Surrogate-model predictions

ML-predicted HSE06 hybrid DFT gives interstitial hydrogen neighboring a molybdenum dopant on a hafnium site in monoclinic HfO2 (No. 14) an E_bind for Fermi energy at the conduction band edge (energy cost of separating the pair) of -0.31 eV.
ML-predicted HSE06 hybrid DFT gives P on O's site next to a vacancy of Be in wurtzite BeO (P63mc) an E_bind for neutral defects (energy cost of separating the pair) of 5.34 eV.
surrogate HSE06 hybrid DFT gives an indium dopant on an aluminum site neighboring a carbon dopant on an oxygen site in α-Al2O3 (No. 167) an E_bind for C_O^2- + In_Al^0 -> (C_O-In_Al)^2- (energy cost of separating the pair) of 0.79 eV.
ML-HSE06 hybrid DFT gives a cadmium dopant on a gallium site neighboring a boron dopant on a gallium site in β-Ga2O3 (No. 12) an E_bind for B_Ga^0 + Cd_Ga^0 -> (B_Ga-Cd_Ga)^0 (energy cost of separating the pair) of 0.59 eV.
ML-estimated HSE06 hybrid DFT gives diffusion of interstitial barium in Ge (2+ charge state) a migration barrier of 1.45 eV.
ML-predicted HSE06 hybrid DFT gives interstitial manganese neighboring interstitial manganese in Si an E_bind for Fermi energy at the conduction band edge (energy cost of separating the pair) of 1.13 eV.
ML-predicted r2SCAN meta-GGA gives diffusion of interstitial iron in rutile SnO2 (3+ charge state) a migration barrier of 0.55 eV.
estimated HSE06 hybrid DFT gives a chlorine dopant on a silicon site neighboring a boron dopant on a carbon site in 4H-SiC an E_bind for B_C^- + Cl_Si^2+ -> (B_C-Cl_Si)^+ (energy cost of separating the pair) of 2.44 eV.